According to ML-DD-r2SCANH with spin-orbit coupling, Ba7SnSi16O40 [#5] has an estimated band gap of 6.5 eV. According to ML-HSE06, Sr2Cu2SeSF2 [#99] has an electronic permittivity of 4.7. According to ML-HSE06, As on S's site in HfS3 [Cmcm] (remark: further charges may be stable) has a transition level above valence band (0/-1) of 1.2 eV. According to ML-r2SCAN+U, Mg3Co3MnO8 [#166] (300 K) has an isotopically pure lattice thermal conductivity of 17 W/(m K). According to ML-r2SCAN+rVV10, ThSeCl2 [P21/m] has an electron effective mass of 5 m_e. At the ML-r²SCAN level, the (20-1) surface of Mg2AgGe2Ir [C2/m] shows a surface energy of 0.9 J/m2. At the ML-r²SCAN level, the (10-12) Ba6RhPd surface [#163] shows a surface energy of 0.4 J/m2. At the ML-HSE06 level, a Ca vacancy in K3Tl3CaI8 [#166] (remark: further charges may be stable) shows a transition level above valence band (0/-1) of 0.9 eV. At the ML-r²SCAN level, the (001) Ra2ScGaSnO3 surface [#129] shows a surface energy of 0.5 J/m2. According to ML-r2SCANh, RaO3 [#113] has an estimated band gap of 3.9 eV. At the ML-r²SCAN level, BeZn2C3N6 [#166] shows a mean lattice thermal conductivity with one isotope of each element at 300 K by the Boltzmann equation in r2SCAN of 4 W/(m K). At the ML-r²SCAN level, ZrW4Bi5 [R-3m] shows a bulk modulus of 43 GPa.